Machine-learning estimates, not calculations

We ran ML-predicted HSE06 on a Pd–Fe defect pair (Pd_Si–Fe_i) in Si and found that its binding energy of the complex (energy cost of separating the pair) for EF = Ev + Eg/2 is 0.82 eV.